Machine-learning estimates, not calculations

With ML-estimated r2SCAN+rVV10, we obtain for P6/mmm BaAg5(11-21)/I4/mmm Ba2HfS4(101) (remark: this method failed a lab check: work of separation) a work of separation of 1.21 J/m².

With ML-estimated r2SCAN+rVV10, we obtain for I4/mcm Mo2B(001) on Cmc21 SrBi2Ta2O9(100) (remark: this method failed a lab check: work of separation) a work of separation of 3.82 J/m².

Calculations on P4/mmm FePt(001) on I-43d Y2C3(100) with ML-estimated r2SCAN+rVV10 yield a work of separation of 2.69 J/m².

With ML-estimated r2SCAN+rVV10, we obtain for Cmc2_1 Bi2SiO5(100)/Fm-3m RbBr(100) a work of separation of 0.46 J/m².

With ML-estimated r2SCAN+rVV10, we obtain for Fm-3m Rh(111)/Fd-3m ZrW2(110) a work of separation of 5.63 J/m².

With ML-estimated r2SCAN+rVV10, we obtain for I4/mmm In(101)/Fd-3m ZnCr2O4(110) (remark: this method failed a lab check: work of separation) a work of separation of 1.3 J/m².

Calculations on Sc(0001) on a SiO2(0001) (quartz type) substrate with ML-estimated r2SCAN+rVV10 (remark: this method failed a lab check: a work of adhesion's change between two substrates) yield a work of separation of 0.39 J/m².

Calculations on Fd-3m Pd13Te3(100)/P6_3/mmc Be(10-11) with ML-estimated r2SCAN+rVV10 yield a work of separation of 3.5 J/m².

With ML-estimated r2SCAN+rVV10, we obtain for Pm-3n V3Sb(110) on Pnma Ni2Ge(100) a work of separation of 4.5 J/m².

With ML-estimated r2SCAN+rVV10, we obtain for Pmmn CuTe(001)/C2/c Nb2O5(001) (remark: this method failed a lab check: work of separation) a work of separation of 0.25 J/m².

With ML-estimated r2SCAN+rVV10, we obtain for Pm-3m NbRh3(110) on Ibam Ti6Ge5(010) a work of separation of 4.97 J/m².

Calculations on P3_221 SiO2(10-10)/P4_2/mnm NiF2(110) with ML-estimated r2SCAN+rVV10 yield a work of separation of 2.02 J/m².

Calculations on Fm-3m LiCl(100)/Fm-3m KF(100) with ML-estimated r2SCAN+rVV10 yield a work of separation of 0.34 J/m².

Calculations on P4/nmm PaAs2(001)/I4/mmm VNi3(001) with ML-estimated r2SCAN+rVV10 yield a work of separation of 2.96 J/m².

With ML-estimated r2SCAN+rVV10, we obtain for P2_12_12 Pd7Se4(100)/P2_1/c HfO2(10-1) (remark: this method failed a lab check: work of separation) a work of separation of 1.1 J/m².

Calculations on P-6m2 ZrTe(10-10)/Pnma SrH2(001) with ML-estimated r2SCAN+rVV10 (remark: this method failed a lab check: work of separation) yield a work of separation of 0.41 J/m².

Calculations on R-3m Sr3P2O8(0001)/C2/m In2Si2O7(010) with ML-estimated r2SCAN+rVV10 yield a work of separation of 1.32 J/m².

Calculations on Cu3Au(111) on a calcium hexaboride-type LaB6(111) substrate with ML-estimated r2SCAN+rVV10 (remark: this method has passed no lab check, and failed one on pairs that react) yield a work of separation of 1.72 J/m².

Calculations on AgMg(110) on KBr(001) (rock salt structure) with ML-estimated r2SCAN+rVV10 (remark: this method failed a lab check: a work of adhesion's change between two substrates) yield a work of separation of 0.35 J/m².

With ML-estimated r2SCAN+rVV10, we obtain for C2/m Sr2Ru3O10(10-1)/I-42d CuGaS2(101) (remark: this method failed a lab check: work of separation) a work of separation of 0.89 J/m².

Calculations on R-3m CdCl2(0001)/P-3m1 CaI2(0001) with ML-estimated r2SCAN+rVV10 yield a work of separation of 0.16 J/m².

Calculations on Cu(111) on a C49-type HfSi2(101) substrate with ML-estimated r2SCAN+rVV10 (remark: this method has passed no lab check, and failed one on pairs that react) yield a work of separation of 2.95 J/m².

With ML-estimated r2SCAN+rVV10, we obtain for Pm-3m AuZn(100)/P-3m1 CaMg2N2(0001) (remark: this method failed a lab check: work of separation) a work of separation of 1.47 J/m².

With ML-estimated r2SCAN+rVV10, we obtain for Fm-3m Co(100)/Pm-3m ScPd3(100) a work of separation of 3.55 J/m².

Calculations on Cu(111) on a rock salt-type BaO(001) substrate with ML-estimated r2SCAN+rVV10 (remark: this method failed a lab check: a work of adhesion's change between two substrates) yield a work of separation of 0.85 J/m².

With ML-estimated r2SCAN+rVV10, we obtain for F-43m InAs(110) on Cmc21 K2Se3(100) a work of separation of 0.63 J/m².

Calculations on P6/mmm TaB2(0001)/Im-3m V(110) with ML-estimated r2SCAN+rVV10 yield a work of separation of 6.35 J/m².

Calculations on P6_3/mmc V2GaC(10-10)/P6_3/mcm Ti5Si3(10-10) with ML-estimated r2SCAN+rVV10 yield a work of separation of 3.18 J/m².

With ML-estimated r2SCAN+rVV10, we obtain for P4/mmm CuAu(001)/F-43m BAs(100) (remark: this method failed a lab check: work of separation) a work of separation of 2.49 J/m².

Calculations on I4/m Ta4N5(100)/C2/m TaAs2(20-1) with ML-estimated r2SCAN+rVV10 yield a work of separation of 2.11 J/m².

Calculations on P21/c MoO2(100) on P63mc MoN(11-20) with ML-estimated r2SCAN+rVV10 yield a work of separation of 3.02 J/m².

With ML-estimated r2SCAN+rVV10, we obtain for I4/mmm NbPd3(101)/I4/mmm Bi2O2Te(103) (remark: this method failed a lab check: work of separation) a work of separation of 2.91 J/m².